Cs3SrTh2F13 (space group I4/mmm), (100) surface | ML-DFT-r2SCAN | surface energy: 0.32 J/m²
Na2Hf3Ni4F3 (space group P4/nmm, #129), neutral Ni vacancy, Ni-rich | ML-DFT-r2SCAN | formation energy E_f: 1.30 eV
crystalline AlSi/amorphous Al2O3 interface, with 2 O/nm² at the interface | ML-DFT-r2SCAN (remark: a learned potential made the glass) | rigid work of separation: 2.34 J/m²
SrCaSiO4 (space group Pnma, #62) | ML-DFT-r2SCAN | G-modulus: 45.0 GPa
B2SbAs (space group I-42d, #122), antisite Sb on the B sublattice | ML-DFT-HSE06 (remark: further charges may be stable) | (0/+1) CTL above the VBM: 1.11 eV
Ba2Al2O5 (space group Ima2) | ML-r2SCANh | ε∞: 3.41
Ti7BeZn7SiO24 (space group Cmmm), at 300 K | ML-DFT-r2SCAN | lattice thermal conductivity without isotope scattering: 4.5 W m-1 K-1
MgSrHf2O6(110) (space group P4mm, #99) | ML-DFT-r2SCAN | IP: 6.06 eV
La2CoRuSi2 (space group P-4m2) | ML-DFT-r2SCAN | Drude plasma frequency: 2.77 eV
CrFe4In5 (space group P4/mmm, #123), neutral Cr vacancy, Cr-rich | ML-DFT-r2SCAN | formation energy E_f: 0.16 eV
Ag3P(112) (space group I4/mmm, #139) | ML-DFT-r2SCAN | ΔE_CO* (r2SCAN): -0.57 eV
Sr2O(GeN2) (space group R-3m), interstitial N | ML-r2SCAN with HSE06 band edges (remark: further charges may be stable) | (-1/0) CTL above the VBM: 2.08 eV